# A fitted model's guesses for real and hypothetical materials

trigonal TiNb$_{2}$W$_{2}$C$_{5}$ in P$\bar{3}$
functional: ML-r2SCAN meta-GGA
predicted electronic band gap: 0.00 eV